At the ML-r2SCAN+rVV10 with HSE06 band edges level, the MoN(10-10)/Rb2Se3(010) interface (remark: this method failed a lab check) shows a Φ_Bn of 0.20 eV. At the ML-r2SCAN+rVV10 level, K2ZnMo2O8 (space group No. 81) shows a m_h of 10.4 m₀. At the ML-r2SCAN level, Sc3TiCu4 (space group P4/mmm) shows a plasma frequency of 4.14 eV. At the ML-r2SCAN+rVV10 with HSE06 band edges level, an orthorhombic SrZrO3(001)/Te2SO7(010) heterostructure shows a valence band offset ΔE_v (positive if lower in Te2SO7) of 1.99 eV. According to ML-r2SCAN, Mn21Ge2B6 (space group No. 225) has a mean linear CTE at 300 K of 13.8 ppm/K. At the ML-HSE06 level, VMoAs2Br6O3F7 (space group Pm) shows a predicted VBM–CBM gap of 2.28 eV. At the ML-r2SCAN level, the H2PdSi3 (001) surface (space group No. 8) shows a surface energy γ of 0.51 J/m². According to ML-r2SCAN+rVV10 with HSE06 band edges, a TiO2(112) (I41/amd)/CsICl2(12-32) heterostructure has a valence band offset ΔE_v (positive if lower in CsICl2) of -1.55 eV. According to ML-r2SCAN, a neutral missing rhodium atom (v_Rh) in Rh2Ir5GeB2 (space group No. 127) (Rh-rich chemical potentials) has an E_form of 0.49 eV. At the ML-r2SCAN level, Hf2Co5B4 (space group Fmmm) shows a compression modulus of 246 GPa. According to ML-r2SCAN+U, LaCeTlO4 (space group P3m1) has a compression modulus of 87 GPa. At the ML model of a learned potential level, a-Te0.42Ga0.32As0.26 shows a density of 5.07 g cm⁻³. At the ML model of the study of adsorption in HSE06+D4 (starting from r2SCAN's structures) level, the (010) surface of Cr3Mn2Si3 (space group Cmcm) shows a HSE06+D4 adsorption energy of hydrogen of -0.41 eV. According to ML-HSE06, the Cu2PSe3 (210) surface (space group No. 14) (from the bulk band edges) has an ionization energy of 5.74 eV. At the ML-r2SCANh level, Na2Pb2ZrO5 (space group No. 12) shows an optical dielectric constant of 4.73. According to ML-r2SCAN, Mg2HgS3 (space group No. 43) (T = 300 K) has a k_L (no isotope scattering) of 1.73 W m⁻¹ K⁻¹.